Estimates, from a fitted model

For each compound: ML-estimated highest phonon frequency [wavenumbers]; ML-estimated melting point [K]; ML-estimated thermal conductivity [W/(m K)]
Y<sub>0.96</sub>Nb<sub>0.04</sub>Si = 350 2085 16
Li<sub>2</sub>PtI<sub>6</sub> = 250 673 1.0
Si<sub>3</sub>W(SO<sub>2</sub>)<sub>3</sub> = 1200 1034 4.5
Sn2O3 = 710 1141 6.1
K<sub>2</sub>PbCl<sub>6</sub> = 290 671 0.80
TaTl = 160 1621 11
Ca2Fe2O3Se2 = 560 1549 3.5
TaN<sub>0.99</sub>Br<sub>0.01</sub>O = 850 2224 7.2
In$_3$NdB$_4$O$_{12}$ [R32, No. 155] = 1300 1729 4.0
Sr<sub>3</sub>Tl<sub>4</sub>Ga<sub>6</sub>Se<sub>14</sub> = 280 1098 0.59
TaN<sub>2</sub>O = 990 1774 11
SeS<sub>3</sub> [P-42<sub>1</sub>c] = 460 376 2.0
YbP<sub>2</sub>Ru<sub>2</sub> [I4/mmm] = 450 1904 20
NbIrTe<sub>0.8</sub>S<sub>3.2</sub> = 400 1449 5.3
Sm<sub>2</sub>MnVZn<sub>6</sub> [P2<sub>1</sub>/c] = 250 1180 7.9
CsDyO2 = 470 2013 2.0